Machine-learning estimates, not calculations

Task: estimate the ML-predicted r2SCAN+rVV10 result for V3Si(100)/YN(100) (remark: this method failed a lab check: work of separation).
Answer: interfacial work of separation 2.41 J m⁻²